Learned estimates of DFT results for materials that may not exist

When monoclinic N2H3Br3 in #11 is calculated with ML-r2SCAN+rVV10, the estimated least direct gap with spin-orbit coupling is 2.1 eV. We ran ML-r2SCAN+rVV10 on monoclinic GeAgSeBr in #4 and found that its estimated least direct gap with spin-orbit coupling is 1.6 eV. We ran ML-r2SCAN+rVV10 on tetragonal Cu2CdSiSe4 in #121 and found that its estimated least direct gap with spin-orbit coupling is 0.6 eV. When monoclinic Mg2InIO6 in #12 is calculated with ML-DFT-HSE06, the estimated least direct gap with spin-orbit coupling is 3.2 eV. When rhombohedral K7CaLu2B15O30 in #155 is calculated with ML-DFT-HSE06, the estimated least direct gap with spin-orbit coupling is 6.2 eV. We ran ML-DFT-HSE06 on Na5SbO5 in C2/m and found that its estimated least direct gap with spin-orbit coupling is 3.6 eV. When orthorhombic K2Ag2HfTe4 in #21 is calculated with ML-r2SCAN+rVV10, the estimated least direct gap with spin-orbit coupling is 1.8 eV. We ran ML-r2SCAN+rVV10 on monoclinic CsHgCl3 in #12 and found that its estimated least direct gap with spin-orbit coupling is 3.0 eV.